Estimated by a model fitted to DFT

monoclinic hafnium oxide, complex formed by an interstitial C atom and a F-for-O substitution by ML-predicted HSE06 => pair binding energy for neutral pair from neutral constituents (energy cost of separating the pair) 2.47 eV
4H-SiC (P63mc), As on Si's site next to Lu on C's site by ML-HSE06 => pair binding energy for As<sub>Si</sub><sup>+1</sup> + Lu<sub>C</sub><sup>-1</sup> ⇌ (As<sub>Si</sub>–Lu<sub>C</sub>)<sup>0</sup> (energy cost of separating the pair) 1.23 eV
cubic boron nitride (BN) (#216), complex formed by an interstitial Cl atom and a Nb-for-B substitution by ML-predicted HSE06 => pair binding energy for Fermi level in the middle of the gap (energy cost of separating the pair) 1.07 eV
wurtzite zinc oxide, complex formed by a N-for-O substitution and an As-for-O substitution by surrogate HSE06 (remark: shallow levels aren't counted) => (-1/0) thermodynamic transition level above the valence band edge 2.02 eV
tetragonal zirconia (#137), Se interstitial migration, q=0 by ML-r²SCAN => migration barrier 1.04 eV
Si (Fd-3m), As migration by the interstitial mechanism, diamond-cubic, charge +3 by ML-predicted r²SCAN => migration barrier 1.37 eV